Surrogate-model predictions

When trigonal BiPO4(10-10) covered by cubic Nb3Pt(111) is calculated with surrogate r²SCAN+rVV10 (remark: this method failed a lab check: work of separation), the work of separation is 2.35 J/m².
When hexagonal Mg(0001) covered by orthorhombic PtGe(001) is calculated with surrogate r²SCAN+rVV10, the work of separation is 1.83 J/m².
When Al-terminated Ti2AlC(0001) with a Pb(001) overlayer is calculated with surrogate r²SCAN+rVV10 (remark: this method has passed no lab check, and failed one on pairs that react), the work of separation is 1.16 J/m².
We ran surrogate r²SCAN+rVV10 on orthorhombic Sr3GeO(001) covered by orthorhombic Pb3O4(100) and found that its work of separation is 1.72 J/m².
We ran surrogate r²SCAN+rVV10 on hexagonal C(0001) covered by hexagonal YSi2(10-10) and found that its work of separation is 0.31 J/m².
We ran surrogate r²SCAN+rVV10 on cubic TiC(100) covered by tetragonal Fe2B(211) and found that its work of separation is 3.14 J/m².
We ran surrogate r²SCAN+rVV10 on trigonal Mg3Sb2(10-11) covered by rutile-type CoF2(101) and found that its work of separation is 0.86 J/m².
When Cu3Au(111) on N-ended Ti3AlN(111) (antiperovskite structure) is calculated with surrogate r²SCAN+rVV10 (remark: this method has passed no lab check, and failed one on pairs that react), the work of separation is 2.48 J/m².
We ran surrogate r²SCAN+rVV10 on Pmmn Cu3Sn(100) on I4/mmm TaNi2(001) and found that its work of separation is 3.37 J/m².
We ran surrogate r²SCAN+rVV10 on hexagonal NbSi2(10-10) covered by face-centered cubic Au(100) and found that its work of separation is 2.82 J/m².
When monoclinic Ni5Ge3(100) covered by cubic HfRu(110) is calculated with surrogate r²SCAN+rVV10, the work of separation is 4.03 J/m².
We ran surrogate r²SCAN+rVV10 on cubic LaAlO3(110) covered by α-Co2Si(100) (remark: this method failed a lab check: work of separation) and found that its work of separation is 1.8 J/m².
We ran surrogate r²SCAN+rVV10 on rhombohedral TlBiTe2(0001) covered by L12 ScRh3(111) (remark: this method failed a lab check: work of separation) and found that its work of separation is 1.05 J/m².
We ran surrogate r²SCAN+rVV10 on Pm-3m PdCu3(100) on Pnma Co2Si(100) and found that its work of separation is 3.71 J/m².
We ran surrogate r²SCAN+rVV10 on cubic Rb2O(100) covered by cubic HfW2(100) (remark: this method failed a lab check: work of separation) and found that its work of separation is 0.57 J/m².
We ran surrogate r²SCAN+rVV10 on I4/mcm Ir3Si(101) on P-3m1 ZrTe2(0001) and found that its work of separation is 1.13 J/m².
When B2 NdCd(111) covered by monoclinic Pt6Si5(001) is calculated with surrogate r²SCAN+rVV10, the work of separation is 3.07 J/m².
When SiO2(110) [I-42d] covered by monoclinic Hf2Te(100) is calculated with surrogate r²SCAN+rVV10 (remark: this method failed a lab check: work of separation), the work of separation is 1.84 J/m².
When P6/mmm LaZn5(0001) on C2/c Ta2O5(100) is calculated with surrogate r²SCAN+rVV10 (remark: this method failed a lab check: work of separation), the work of separation is 1.36 J/m².
We ran surrogate r²SCAN+rVV10 on orthorhombic V6Si5(010) covered by tetragonal MoO2(101) and found that its work of separation is 2.71 J/m².
We ran surrogate r²SCAN+rVV10 on tetragonal Sr4P2O(001) covered by orthorhombic FeSe2(010) and found that its work of separation is 0.91 J/m².
We ran surrogate r²SCAN+rVV10 on α-Li2O(111) covered by L12 ThRh3(100) (remark: this method failed a lab check: work of separation) and found that its work of separation is 1.1 J/m².
We ran surrogate r²SCAN+rVV10 on rhombohedral Ni3S2(10-11) covered by tetragonal MnAl(001) and found that its work of separation is 2.88 J/m².
When rhombohedral SrCN2(11-20) covered by cubic PtAl(110) is calculated with surrogate r²SCAN+rVV10 (remark: this method failed a lab check: work of separation), the work of separation is 1.18 J/m².
We ran surrogate r²SCAN+rVV10 on cubic GaN(110) covered by hexagonal close-packed Lu(0001) (remark: this method failed a lab check: work of separation) and found that its work of separation is 3.32 J/m².
When Im-3m Na(110) on Fd-3m MgCu2(111) is calculated with surrogate r²SCAN+rVV10, the work of separation is 1.32 J/m².
We ran surrogate r²SCAN+rVV10 on P213 RhSi(110) on Fm-3m LaSb(100) and found that its work of separation is 1.51 J/m².
When NaF(110) with a Rh(001) overlayer is calculated with surrogate r²SCAN+rVV10 (remark: this method failed a lab check: a work of adhesion's change between two substrates), the work of separation is 0.74 J/m².
When tetragonal Sr4P2O(101) covered by pyrite-type PdSb2(111) is calculated with surrogate r²SCAN+rVV10 (remark: this method failed a lab check: work of separation), the work of separation is 1.49 J/m².
When Immm Rb2PtS2(011) on P63mc GaN(10-10) is calculated with surrogate r²SCAN+rVV10, the work of separation is 0.56 J/m².
We ran surrogate r²SCAN+rVV10 on tetragonal Ba2SnO4(001) covered by orthorhombic WTe2(001) (remark: this method failed a lab check: work of separation) and found that its work of separation is 0.37 J/m².
When GaN(11−20) with a Cd(0001) overlayer is calculated with surrogate r²SCAN+rVV10 (remark: this method failed its lab check), the work of separation is 1.03 J/m².